At the ML-r²SCAN level, Ba2RhPd3Ge4 (P-4m2) shows an absorption cross section per particle volume (C_abs/V) for a small sphere immersed in water, 400 to 700 nm of 30 μm²/μm³.
At the ML-r²SCAN level, Zn8Si3Pt3 (I4/mmm) shows an absorption cross section per particle volume (C_abs/V) for a small sphere immersed in water, 400 to 700 nm of 14 μm²/μm³.
At the ML-r²SCAN level, ZnCuIn (Pmn21) shows an absorption cross section per particle volume (C_abs/V) for a small sphere immersed in water, 400 to 700 nm of 8.9 μm²/μm³.
According to ML-r²SCAN, La2Sc14Zn7Fe4GeAu4 (P-1) has an absorption cross section per particle volume (C_abs/V) for a small sphere immersed in water, 400 to 700 nm of 18 μm²/μm³.
According to ML-r²SCAN, Sc2Cr3Ge (P63/mmc) has an absorption cross section per particle volume (C_abs/V) for a small sphere immersed in water, 400 to 700 nm of 14 μm²/μm³.
According to ML-r²SCAN, Mg2Zn9Sn (P4/mmm) has an absorption cross section per particle volume (C_abs/V) for a small sphere immersed in water, 400 to 700 nm of 5.4 μm²/μm³.
According to ML-r²SCAN, Ca2Mg6In3 (P-62m) has an absorption cross section per particle volume (C_abs/V) for a small sphere immersed in water, 400 to 700 nm of 17 μm²/μm³.
At the ML-r²SCAN level, CeCaLa2Pt (P4/mmm) shows an absorption cross section per particle volume (C_abs/V) for a small sphere immersed in water, 400 to 700 nm of 28 μm²/μm³.